Machine-learning estimates, not calculations

I4/mcm V5Si3(100) on P4/nmm BaHI(001) by ML-r2SCAN+rVV10 (remark: this method failed a lab check: work of separation) → W_sep 0.97 J/m²
bcc Ta(100) on a 4H SiC(11-20) substrate by ML-r2SCAN+rVV10 (remark: this method failed a lab check: work of separation) → W_sep 3.69 J/m²